Compound; Theory; Remark; Result
P63/mmc MoSe2(0001) on P42/mnm MgH2(101), fit 2; ML-r2SCAN+rVV10 with HSE06 band edges; -; conduction band offset ΔEc (positive if lower in MgH2) -2.15 eV
I4mm Pb2ZrTiO6(110) [perovskite (100)] on P-3m1 Hf2N2S(01-11); ML-r2SCAN+rVV10 with HSE06 band edges; -; conduction band offset ΔEc (positive if lower in Hf2N2S) -0.11 eV
Ia-3 Gd2O3(110) on I-42d CuGaS2(101); ML-r2SCAN+rVV10 with HSE06 band edges; 4f levels left out; conduction band offset ΔEc (positive if lower in CuGaS2) 1.16 eV
palmierite-type Ba3P2O8 (0001)/orthorhombic Sb2Se3 (100) junction, coincidence cell 2; ML-r2SCAN+rVV10 with HSE06 band edges; -; conduction band offset ΔEc (positive if lower in Sb2Se3) 5.29 eV